Estimates for ideal, clean interfaces

We ran ML-r2SCAN+rVV10 on Fd-3m LuIr2(111) on P-3m1 MgBr2(0001) (remark: this method failed a lab check: work of separation) and found that its work of separation is 0.6 J/m².
We ran ML-r2SCAN+rVV10 on a film of Zn(0001) on zircon-type YPO4(100) (remark: this method failed a lab check: a work of adhesion's change between two substrates) and found that its work of separation is 0.47 J/m².
We ran ML-r2SCAN+rVV10 on In(101) [I4/mmm] on a Ba3P4(110) [Fdd2] substrate (remark: this method failed a lab check: work of separation) and found that its work of separation is 0.76 J/m².
We ran ML-r2SCAN+rVV10 on a film of Mg(0001) on B-terminated aluminium diboride-type AlB2(0001) (remark: this method has passed no lab check, and failed one on pairs that react) and found that its work of separation is 2.87 J/m².
When I-4 Zr3Te(110) on Pnma SrNbO3(100) is calculated with ML-r2SCAN+rVV10, the work of separation is 2.53 J/m².
We ran ML-r2SCAN+rVV10 on NbO(100) [Pm-3m] on an AgInTe2(001) [I-42d] substrate (remark: this method failed a lab check: work of separation) and found that its work of separation is 2.08 J/m².
When La(001) on Si-ended Mo5Si3(110) (W5Si3 structure) is calculated with ML-r2SCAN+rVV10 (remark: this method has passed no lab check, and failed one on pairs that react), the work of separation is 2.72 J/m².
We ran ML-r2SCAN+rVV10 on AgGaTe2(110) [I-42d] on a FeSi(110) [P213] substrate and found that its work of separation is 1.79 J/m².
We ran ML-r2SCAN+rVV10 on ZrTe(10-10) [P-6m2] on an IrO2(101) [P42/mnm] substrate and found that its work of separation is 1.7 J/m².
When KF(100) [Fm-3m] on a Cu2ZnGeTe4(001) [I-4] substrate is calculated with ML-r2SCAN+rVV10, the work of separation is 0.41 J/m².
When RbN3(100) [I4/mcm] on a Bi2Se3(0001) [R-3m] substrate is calculated with ML-r2SCAN+rVV10, the work of separation is 0.23 J/m².
When AgYTe2(100) [P-421m] on a BaGeF6(01-12) [R-3m] substrate is calculated with ML-r2SCAN+rVV10, the work of separation is 0.7 J/m².
When I-42d CuAlS2(110) on Immm LiC(101) is calculated with ML-r2SCAN+rVV10, the work of separation is 0.71 J/m².
We ran ML-r2SCAN+rVV10 on MoB(001) [I41/amd] on a VIr3(100) [Pm-3m] substrate and found that its work of separation is 6.15 J/m².
When R3c BiAlO3(11-20) on Immm Na2PtO2(001) is calculated with ML-r2SCAN+rVV10, the work of separation is 1.19 J/m².
When LaZn(100) [Pm-3m] on a MoP(10-10) [P-6m2] substrate is calculated with ML-r2SCAN+rVV10, the work of separation is 3.42 J/m².
We ran ML-r2SCAN+rVV10 on TiAl3(112) [I4/mmm] on a Ca3VN3(100) [Cmcm] substrate (remark: this method failed a lab check: work of separation) and found that its work of separation is 1.21 J/m².
We ran ML-r2SCAN+rVV10 on TaN(11-20) [P-6m2] on a Cr3C(010) [Pnma] substrate and found that its work of separation is 4.63 J/m².
We ran ML-r2SCAN+rVV10 on Y2C(10-14) [R-3m] on a HfW2(100) [Fd-3m] substrate and found that its work of separation is 3.17 J/m².
When Ni2In3(0001) [P-3m1] on an OsSb2(010) [Pnnm] substrate is calculated with ML-r2SCAN+rVV10 (remark: this method failed a lab check: work of separation), the work of separation is 1.65 J/m².
We ran ML-r2SCAN+rVV10 on PdHg(111) [P4/mmm] on a Zn2V2O7(110) [C2/m] substrate (remark: this method failed a lab check: work of separation) and found that its work of separation is 0.74 J/m².
When TiSe(10-10) [P63/mmc] on a SrIn2O4(001) [Pnma] substrate is calculated with ML-r2SCAN+rVV10 (remark: this method failed a lab check: work of separation), the work of separation is 1.12 J/m².
When Ge(110) [Fd-3m] on an AgIn5Se8(001) [P-42m] substrate is calculated with ML-r2SCAN+rVV10, the work of separation is 0.54 J/m².
When Pnnm RuSb2(110) on Pnma YScO3(001) is calculated with ML-r2SCAN+rVV10, the work of separation is 0.8 J/m².